## junction between In0.5625Al0.4375As0.9375P0.0625 and In0.5Ga0.5As0.875Sb0.125 on a (001) InP substrate
ML-HSE06 + SOC results
predicted Eg(In0.5Ga0.5As0.875Sb0.125): 0.485 eV

## rhombohedral Y3LaS6 [R-3, #148], temp. 300 K
ML-r2SCAN meta-GGA results
four-phonon share of heat-carrying phonon scattering in per cent: 4.00

## orthorhombic Cs4Nb2SiAtClO8 [Cmcm, #63]
ML-r²SCAN + SOC results
valence-band spin-splitting strength αv: 0.0000 eV Å

## tetragonal CeVHg2SeS4 [P-4m2, #115]
ML-r2SCAN meta-GGA results
energy separation to the next valence band of the same spin: 0.034 eV